| crystal | symmetry | theory | remark | result |
|---|---|---|---|---|
| Co₂O₇PTa | Cm | ML-r2SCAN+U shifted to the HSE06 gap | - | direct absorption edge (α = 1 μm⁻¹) 4.67 eV |
| Ba₄CsFe₂N₆O₂₄Rb₃ | P1̄ | ML-r2SCAN+U | - | predicted E_g^SOC 2.78 eV |
| As₂FeO₇Sr | P1̄ | ML-r2SCAN+U | - | magnetic moment per atom 0.000 μ_B/atom |
| amorphous H39B34P27 oxide | - | ML-r2SCAN+rVV10 | a learned potential made the glass | avg. CN of cations 3.66 |